Predictions of a model fitted to DFT for materials that may not exist.

Calculations on rhombohedral ZrZn<sub>4</sub>SnPd<sub>3</sub>Au<sub>6</sub> (R-3m) with ML-r2SCAN meta-GGA yield a predicted band-gap energy of 0.0 eV.
Calculations on In0.9375Al0.0625P/In0.0625Al0.9375As0.0625Sb0.9375 on InP(001) with ML-HSE06 + SOC (remark: this method failed a lab check) yield an E<sub>c</sub>(second layer) - E<sub>c</sub>(first layer) of 0.5 eV.
With ML-HSE06 + SOC, we obtain for Si<sub>0.03125</sub>Ge<sub>0.96875</sub>/Cd<sub>0.4375</sub>Mg<sub>0.5625</sub>S, (110) orientation, at the in-plane lattice constant of Ge (remark: this method failed a lab check) an E<sub>v</sub>(first layer) - E<sub>v</sub>(second layer) of 2.5 eV.
With ML-r²SCAN+rVV10 with HSE06 band edges, we obtain for tetragonal Hf<sub>2</sub>Si (001)/γ-Sr<sub>2</sub>GeSe<sub>4</sub> (100) (remark: this method failed a lab check) an electron barrier height of 0.4 eV.
Calculations on glassy Li<sub>0.72</sub>Ta<sub>0.19</sub>Zr<sub>0.09</sub>O<sub>1.01</sub> with ML-r²SCAN+rVV10 (remark: a learned potential made the glass) yield a formation energy of -2.7 eV atom⁻¹.
Calculations on a (110) slab of tetragonal Ba<sub>4</sub>SrAg<sub>5</sub>Sn<sub>8</sub> (I4mm) with ML-r2SCAN meta-GGA yield a work function φ of 3.4 eV.
Calculations on orthorhombic ZrAgPb (Immm) with ML-rev-vdW-DF2 yield a predicted band-gap energy of 0.0 eV.
Calculations on monoclinic Zr<sub>3</sub>TiN<sub>5</sub> (Cm) with ML-r2SCAN meta-GGA yield a G-modulus of 128 GPa.
With ML-r2SCAN meta-GGA, we obtain for monoclinic Ba<sub>5</sub>P<sub>8</sub> (C2/m) an electron effective mass of 0.6 mₑ.
Calculations on orthorhombic BaFe<sub>4</sub>O<sub>7</sub> (Pnma) with ML-r2SCAN meta-GGA yield an ε<sub>∞</sub> of 4.7.
Calculations on trigonal TbGd<sub>3</sub>Zn<sub>8</sub>FeCo<sub>3</sub> (P31m) with ML-r2SCAN meta-GGA yield an unscreened plasma frequency of 2.3 eV.
With ML-r²SCAN+rVV10, we obtain for melt-quenched amorphous Ti0.71Al0.22Nb0.07O1.925 (remark: a learned potential made the glass) a material density of 3.9 g/cc.
With ML-r2SCAN meta-GGA, we obtain for a (0001) slab of rhombohedral CuV<sub>4</sub>N<sub>3</sub> (R-3m) a surface energy per unit area of 1.7 J/m2.
With ML-r2SCAN meta-GGA, we obtain for hexagonal ZnGa<sub>3</sub>Al<sub>3</sub> (P6<sub>3</sub>/m) a ħω_p (r²SCAN) of 9.7 eV.
With ML-r²SCAN+U, we obtain for rhombohedral MgNiHf<sub>2</sub>O<sub>6</sub> (R3) (remark: without LO-TO splitting) a highest-frequency Γ mode without LO–TO splitting of 699 1/cm.
Calculations on Al(111) on YF3(010) (β-YF3 structure) with ML-r²SCAN+rVV10 (remark: this method failed a lab check) yield a work of separation (WoS) of 0.3 J/m2.